# Values estimated by a neural network for materials that may not exist (not simulated directly)

formula	functional	interface energy [J/m²]
FeB4 on Si(111), with segregated Sb	ML-r2SCAN	1.4
InAs(001) covered by LaIr2	ML-r2SCAN	0.1
TiC on β-Ga2O3(-201)	ML-r2SCAN	-2.1
In2AsP(001) covered by K	ML-r2SCAN	-0.5
Hf5Ga3 on H-terminated diamond(111)	ML-r2SCAN	0.7
YAu on Si(001)	ML-r2SCAN	0.2
InAlP2(110) covered by ZrSi	ML-r2SCAN	0.6
PtSi on F-terminated diamond(110)	ML-r2SCAN	-3.4
H-terminated diamond(110) covered by YPt2	ML-r2SCAN	0.4
ZnTe(110) covered by Pt2Sn3	ML-r2SCAN	0.8
6H-SiC(0001) covered by NbN	ML-r2SCAN	-0.1
ZnSe(001) covered by Pt2Ge	ML-r2SCAN	0.9